Surrogate-model predictions

* NiGe(001)/TiTc(100) junction: surrogate r2SCAN+rVV10 interface separation energy 4.19 J/m2
* HfB₂(11-20)/ZnSnF₆(01-12) junction: surrogate r2SCAN+rVV10 (remark: this method failed a lab check: work of separation) interface separation energy 1.62 J/m2
* Pd₃Sn(100)/CuS₂(100) junction: surrogate r2SCAN+rVV10 interface separation energy 1.93 J/m2
* TaNi₂(001)/Cu₂HgSiTe₄(103) junction: surrogate r2SCAN+rVV10 (remark: this method failed a lab check: work of separation) interface separation energy 2.74 J/m2
* Zr(10-10)/LaRh₂(111) junction: surrogate r2SCAN+rVV10 interface separation energy 3.37 J/m2
* Cmm2 V2MoO8(010) on P-43m Cu3TaSe4(110): surrogate r2SCAN+rVV10 interface separation energy 0.62 J/m2
* MoSi₂(001)/CuInTe₂(110) junction: surrogate r2SCAN+rVV10 (remark: this method failed a lab check: work of separation) interface separation energy 1.06 J/m2
* Fm-3m YSb(100) on Fm-3m KCl(110): surrogate r2SCAN+rVV10 (remark: this method failed a lab check: work of separation) interface separation energy 0.39 J/m2
* BaHBr(001)/tetragonal HfO₂(001) junction: surrogate r2SCAN+rVV10 interface separation energy 0.35 J/m2
* Na(111)/YPd₃(111) junction: surrogate r2SCAN+rVV10 interface separation energy 1.51 J/m2
* Cu₃Ge(100)/SrGeTeO₆(0001) junction: surrogate r2SCAN+rVV10 (remark: this method failed a lab check: work of separation) interface separation energy 0.45 J/m2
* Hf(0001)/ilmenite-type CaSnO₃(10-14) junction: surrogate r2SCAN+rVV10 (remark: this method failed a lab check: work of separation) interface separation energy 3.79 J/m2
* BaPdS₂(110)/Ba₃MgNb₂O₉(10-12) junction: surrogate r2SCAN+rVV10 interface separation energy 0.88 J/m2
* tetragonal BaTiO₃(100)/AlAs(110) junction: surrogate r2SCAN+rVV10 interface separation energy 0.97 J/m2
* P63/mmc PdTe(10-10) on I4/mcm KInTe2(110): surrogate r2SCAN+rVV10 (remark: this method failed a lab check: work of separation) interface separation energy 0.62 J/m2
* Si(110)/MgV₂O₆(10-1) junction: surrogate r2SCAN+rVV10 interface separation energy 1.57 J/m2
* Cu(111)/PdTe(0001) junction: surrogate r2SCAN+rVV10 interface separation energy 2.33 J/m2
* LiCl(100)/Ho₂O₃(110) junction: surrogate r2SCAN+rVV10 interface separation energy 0.73 J/m2
* FePt(101)/ScPtSb(110) junction: surrogate r2SCAN+rVV10 (remark: this method failed a lab check: work of separation) interface separation energy 2.66 J/m2
* CuAu₃(100)/MoB₂(10-14) junction: surrogate r2SCAN+rVV10 interface separation energy 2.95 J/m2
* TaGe₂(0001)/ZnTe(111)B junction: surrogate r2SCAN+rVV10 (remark: this method failed a lab check: work of separation) interface separation energy 1.08 J/m2
* P63/mmc V2AlC(10-10) on F-43m AgI(110): surrogate r2SCAN+rVV10 (remark: this method failed a lab check: work of separation) interface separation energy 0.65 J/m2
* Pt₂Te₃(0001)/Zr₃AlN(001) junction: surrogate r2SCAN+rVV10 interface separation energy 1.73 J/m2
* BaPd(010)/Pd(110) junction: surrogate r2SCAN+rVV10 interface separation energy 2.45 J/m2